Machine-learning estimates for materials that may not exist (not calculations)

Within ML-r2SCAN, cubic Ir2Sn2V6AlHf6 in Pm-3, cubic is found to have a shear modulus G of 76 GPa.
the (103) tetragonal Cd2LiBSe4 surface in I-42m, tetragonal was studied in ML-r2SCAN, where its surface energy equals 0.43 J/m^2.
amorphous aluminum magnesium silicon oxide (Mg/(Al+Mg+Si) = 0.16, Si/(Al+Mg+Si) = 0.09) was studied in ML-r2SCAN (remark: a learned potential made the glass), where its formation energy equals -3.07 eV/atom.
Within ML-r²SCAN+rVV10 with HSE06 band edges, Ga(010)/NaTaO3(120) is found to have an n-type Schottky barrier of 0.00 eV.
An interstitial hydrogen atom (H_i) in monoclinic magnesium metavanadate in C2/m, monoclinic was studied in ML-HSE06 (remark: further charges may be stable), where its (0/+) thermodynamic transition level above the valence band edge equals 2.39 eV.
Within ML-r2SCAN, amorphous tantalum magnesium oxide (Ta0.83Mg0.17O2.245) (remark: a learned potential made the glass) is found to have a DC dielectric constant of 17.7.
YScO3/KTa0.25Nb0.75O3 on SrTiO3(001) was studied in an ML model of a dielectric-dependent hybrid+SOC (remark: this method failed a lab check), where its conduction band lineup (KTa0.25Nb0.75O3 measured from YScO3) equals -3.71 eV.
Within ML-r2SCAN, rhombohedral Pb7Ca2O16 in R-3, rhombohedral is found to have an ε_inf of 5.58.
Within ML-HSE06, the (100) monoclinic Al2Sr2GeO7 surface in P21, monoclinic (from the bulk band edges) is found to have an E_vac − E_VBM of 5.03 eV.
amorphous SiO2/HfO2 with an oxide layer of 50% Lu and 50% Be was studied in ML-r2SCAN (remark: a learned potential made the glass; this method failed a lab check; the HfO2 is largely crystalline), where its threshold voltage shift equals -0.139 V.
Within ML-r2SCAN, α-FeSi2 on AlGaSb2(110) is found to have a specific interfacial energy of 1.59 J/m^2.
Within ML-r²SCAN, quasi-harmonic to first order, Ta3Os in Pm-3n is found to have a mean linear thermal expansion coefficient at 300 K from r2SCAN of 5.0 ppm/K.